Values estimated by a neural network (not simulated directly)

formula, space group, functional, effective mass of a hole (m*h) [mₑ]
rhombohedral Na₄GaRh₃O₈, R3̄m, ML-DFT (r2SCAN), 4.5
orthorhombic ErBSiO₅, Pbca, ML-DFT (r2SCAN), 5.7
tetragonal CaZn₂MnF₈, I4̄, ML-r2SCAN+U, 14.4
monoclinic Cl₂MnCrO₄, P2/m, ML-r2SCAN+U, 2.44
triclinic LiV₄O₁₀, P1̄, ML-r2SCAN+U, 9.2
orthorhombic Y₂SnSiTe₆, Cmc2₁, ML-r2SCAN+rVV10, 0.85
RbU2RhO8, P-3m1, ML-DFT (r2SCAN), 2.89
tetragonal Na₃PdH₅, P4/mbm, ML-DFT (r2SCAN), 0.94
cubic Zn₆Si₃PbSe₄F₁₈, Pm3̄m, ML-r2SCAN+rVV10, 1.72
tetragonal Rb₄GeS₄, P4₂/nmc, ML-r2SCAN+rVV10, 5.7
trigonal MgMnF₆, P3̄1c, ML-r2SCAN+U, 12.9
tetragonal Zn₃CoFe₈O₁₆, P4̄m2, ML-r2SCAN+U, 2.13